Machine-learning estimates, not calculations

SiC [P63mc], Ru migration by the interstitial mechanism, 4H, charge +1
functional: ML-r2SCAN
migration barrier: 2.34 eV

anatase TiO2 [I41/amd], Ag on Ti's site next to La on Ti's site
functional: ML-predicted HSE06
remark: shallow levels aren't counted
transition level below conduction band (-2/-4): 1.81 eV

zinc-blende gallium monoarsenide [F-43m, no. 216], complex of antimony at the gallium position and potassium at the gallium position
functional: estimated HSE06
remark: shallow levels aren't counted
transition level above valence band (+1/0): 0.15 eV

ferroelectric orthorhombic hafnium(IV) oxide, complex of lutetium at the hafnium position and carbon at the hafnium position
functional: surrogate HSE06
remark: shallow levels aren't counted
transition level above valence band (0/-1): 1.2 eV

zirconium(IV) silicate (ZrSiO<sub>4</sub>) [I4<sub>1</sub>/amd, no. 141], V<sub>O</sub>-mediated S<sub>O</sub> diffusion, zircon-type, 2+ charge state
functional: ML-estimated r2SCAN
migration barrier: 2.34 eV

w-aluminium nitride, complex of sulfur at the nitrogen position and an aluminum antisite on the nitrogen site
functional: ML-predicted HSE06
binding energy (positive if they attract) (Fermi level at the valence band's top): -1.64 eV

B1 magnesium monoxide, complex of lithium at the magnesium position and arsenic at the magnesium position
functional: estimated HSE06
remark: shallow levels aren't counted
transition level above valence band (+1/0): 2.89 eV

zinc-blende indium monophosphide [F-43m, no. 216], complex of the sodium interstitial and sulfur at the phosphorus position
functional: ML-HSE06
binding energy (positive if they attract) (between neutral defects): -0.36 eV

alpha-quartz GeO2 [P3121], Hf on Ge's site next to Ti on Ge's site
functional: surrogate HSE06
remark: shallow levels aren't counted
transition level above valence band (+1/0): 0.59 eV

indium gallium zinc oxide (InGaZnO<sub>4</sub>) [P2/m, no. 10], complex of a zinc antisite on the gallium site and cadmium at the zinc position, an ordered alloy
functional: ML-estimated HSE06
remark: shallow levels aren't counted
transition level above valence band (0/-1): 0.7 eV

beta-gallium sesquioxide [C2/m, no. 12], complex of the chlorine interstitial and calcium at the gallium position
functional: ML-predicted HSE06
remark: shallow levels aren't counted
transition level above valence band (0/-1): 3.15 eV

ZnO [P63mc], Mn migration by the interstitial mechanism, wurtzite, charge +1
functional: ML-HSE06
migration barrier: 0.69 eV

sapphire (aluminum(III) oxide), complex of an aluminum monovacancy and beryllium at the aluminum position
functional: ML-predicted HSE06
remark: shallow levels aren't counted
transition level above valence band (-2/-3): 2.18 eV

HfZrO4 [Pc], Ba on Zr's site next to Ti on Hf's site, an ordered alloy
functional: ML-predicted HSE06
binding energy (positive if they attract) (Ba_Zr(+1) + Ti_Hf(0) → Ba_Zr–Ti_Hf(+1)): 0.8 eV

diamond cubic Si [Fd-3m], interstitial Cr next to interstitial N
functional: estimated HSE06
binding energy (positive if they attract) (Cr_i(+1) + N_i(0) → Cr_i–N_i(+1)): 1.46 eV

diamond-cubic Ge [Fd-3m], B on Ge's site next to Se on Ge's site
functional: ML-estimated HSE06
binding energy (positive if they attract) (B_Ge(-1) + Se_Ge(+2) → B_Ge–Se_Ge(+1)): 0.41 eV